| crystal | space group | functional | r²SCAN bandgap including SOC [eV] |
|---|---|---|---|
| Bi₈Ga₁₄ZrRuO₃₆ | P2 | ML-r2SCAN+SOC | 0.86 |
| C₁₁H₁₄ICu₃O₃S | P-1 | ML-r2SCAN+SOC | 1.99 |
| Ba₂NaSbSe₄ | P2/m | ML-r2SCAN+SOC | 1.29 |
| RbAg₂CuS₂ | I4/mmm | ML-r2SCAN+SOC | 1.80 |
| Rb₅KCl₆ | C2/m | ML-r2SCAN+SOC | 5.65 |
| C₉K₁₁YO₃S | P2₁/m | ML-r2SCAN+SOC | 2.06 |
| TlAg₂LiBr₄ | Cmcm | ML-r2SCAN+SOC | 2.65 |
| C₁₇H₁₉MnO₂ | P-1 | ML-r2SCAN+SOC | 3.33 |
| Ba₃AgTe₂SF₁₃ | Cmme | ML-r2SCAN+SOC | 3.41 |
| C₂₃H₄₀As₂O₅ | P1 | ML-r2SCAN+SOC | 4.20 |
| Rb₂NbF₇ | P2₁/c | ML-r2SCAN+SOC | 5.42 |
| KBaVO₄ | Cmcm | ML-r2SCAN+SOC | 4.21 |
| SnThO₄ | Pbcn | ML-r2SCAN+SOC | 3.82 |
| C₁₆H₁₂FIO₃S | P-1 | ML-r2SCAN+SOC | 3.36 |
| BaMg₆Sc₂Te₆Se₄ | Cc | ML-r2SCAN+SOC | 1.63 |
| CuCaSeS | Cc | ML-r2SCAN+SOC | 0.30 |
| Ca2AlVO6 | P21/c | ML-r2SCAN+SOC | 1.96 |
| S₇H₅IO₃ | P2₁/c | ML-r2SCAN+SOC | 2.47 |
| Ba₂OS | Pnma | ML-r2SCAN+SOC | 2.60 |
| GaNbS₄ | I4₁md | ML-r2SCAN+SOC | 0.12 |
| Hf₇H₁₁RhO₇ | P2₁ | ML-r2SCAN+SOC | 0.65 |
| HfVO₄Cl | C2/m | ML-r2SCAN+SOC | 2.45 |
| Pb₄HgCl₁₀ | R-3m | ML-r2SCAN+SOC | 2.57 |
| Lu₂TiO₅ | Pnma | ML-r2SCAN+SOC | 3.68 |
| B₃S₃Cl₃ | P2₁/c | ML-r2SCAN+SOC | 3.87 |
| RbTl₂TeF | P2₁/m | ML-r2SCAN+SOC | 1.14 |
| Cs₄K₂Sb₄Cl₉F₉ | C2/m | ML-r2SCAN+SOC | 3.46 |
| Ti₃SbAs₃S₉O₃ | P6₃ | ML-r2SCAN+SOC | 1.32 |
| SrCa₂V₂O₈ | P-1 | ML-r2SCAN+SOC | 4.01 |
| MgScInS4 | Imma | ML-r2SCAN+SOC | 1.31 |
| Pb₅O₈ | C2/m | ML-r2SCAN+SOC | 1.32 |
| CaGa₂O₄ | Cc | ML-r2SCAN+SOC | 3.58 |